Estimates, from a fitted model

For each compound: ML-estimated elastic constant c12 [gigapascals]; ML-estimated highest phonon frequency [cm^-1]; ML-estimated enthalpy of formation [eV/atom]; ML-estimated thermal conductivity [W/(cm K)]; ML-estimated melting point T_m [K]
ordered Al₀.₅Ga₀.₅Cu 79 320 -0.18 0.8 940
Pr₂Si₁₇ 55 450 -0.18 0.17 1200
P₃W₅ 180 460 -0.29 0.14 2200
Cd2Si7O16 100 1100 -2.86 0.036 1600
V₀.₃₂Ni₁.₆₈ 160 290 -0.11 0.27 1500
Rb₂PAu₂Cl₁₁ 8 530 -1.05 0.0062 480
magnesium chloride fluoride (MgClF) [No. 129] 37 480 -3.04 0.056 1100
Co₃Al₂C₃O₁₂ 100 1400 -1.97 0.043 1400
CrGe2 [P6222] 41 270 -0.04 0.041 1200
C0.8As0.2 56 1600 0.39 0.47 1200
YbNO₄ [No. 141] 23 1300 -1.74 0.034 1100
GaZn₃ 42 220 -0.06 0.74 540
ordered K₀.₅Li₀.₅Br 10 220 -1.94 0.015 830
Nb₀.₈Cd₀.₂PbO₃ 68 800 -2.14 0.011 1400
MgMnS₂ 46 320 -1.38 0.036 1800
TiN2 [Fm-3m] 150 830 -1.04 0.34 2000
scandium iodide (ScI₃) 7.9 250 -1.40 0.012 1000
YAgO₂ 63 600 -2.53 0.067 2000
LaFe 32 220 0.02 0.056 1100
Mn0.9977Ag0.0023 59 300 -0.07 0.061 1500
rubidium silver bismuth chloride (Rb₂AgBiCl₆) 21 280 -1.48 0.0043 760
Pd3Rh 180 220 0.04 0.70 1700
Co₀.₈Ni₀.₂ 160 280 -0.02 1.2 1700
Rb₀.₆Pt₀.₄ 15 170 -0.09 0.057 850